Formula  Method  Remark  Work of separation with slabs frozen at the interface geometry [J m⁻²]
SiNb on amorphous ZrO2  ML-DFT (r2SCAN)  a learned potential made the glass  1.77
largely disordered CdV/a-ZrO2 interface, with 2 O/nm² at the interface  ML-DFT (r2SCAN)  a learned potential made the glass  2.69
crystalline HfWN2/a-SiO2 interface  ML-DFT (r2SCAN)  a learned potential made the glass  0.70
Mg3Be/a-Al2O3 interface, with 4.5 O/nm² at the interface  ML-DFT (r2SCAN)  a learned potential made the glass  2.62
Co3Ir on amorphous ZrO2  ML-DFT (r2SCAN)  a learned potential made the glass  2.12
GaTa/a-Al2O3 interface  ML-DFT (r2SCAN)  a learned potential made the glass  0.91
PtSi3/a-Al2O3 interface  ML-DFT (r2SCAN)  a learned potential made the glass  1.83
MnW on amorphous HfSiO4  ML-DFT (r2SCAN)  a learned potential made the glass  1.88
crystalline Nb3Cr on amorphous HfO2 with 2 O/nm² between them  ML-DFT (r2SCAN)  a learned potential made the glass  3.10
crystalline W3TiN4 on amorphous Al2O3 with 7 O/nm² between them  ML-DFT (r2SCAN)  a learned potential made the glass  3.43
crystalline W3GaN4/a-ZrO2 interface, with 4.5 O/nm² at the interface  ML-DFT (r2SCAN)  a learned potential made the glass  4.32
crystalline Nb3YC4 on amorphous Al2O3  ML-DFT (r2SCAN)  a learned potential made the glass  1.94
Nb3Mg/a-Al2O3 interface  ML-DFT (r2SCAN)  a learned potential made the glass  1.95
W3Al/a-HfO2 interface  ML-DFT (r2SCAN)  a learned potential made the glass  2.55
crystalline NiRh/a-HfO2 interface  ML-DFT (r2SCAN)  a learned potential made the glass  1.48
crystalline NbSiN2/a-ZrO2 interface  ML-DFT (r2SCAN)  a learned potential made the glass  2.62